Surrogate-model predictions

Q: What does surrogate r²SCAN+rVV10 give for P-3m1 PtSe2(0001) on F-43m ThNiSn(110) (remark: this method failed a lab check: work of separation)?
A: The work of separation is 1.47 J/m2.

Q: What does surrogate r²SCAN+rVV10 give for tetragonal Ba₂CaWO₆(110) deposited on tetragonal CdGeAs₂(100)?
A: The work of separation is 1.32 J/m2.

Task: estimate the surrogate r²SCAN+rVV10 result for cubic TmAu(111) deposited on hexagonal NiSb(0001).
Answer: work of separation 2.94 J/m2

Q: What does surrogate r²SCAN+rVV10 give for P63/mmc Zn(0001) on Fm-3m PbTe(110) (remark: this method failed a lab check: work of separation)?
A: The work of separation is 0.62 J/m2.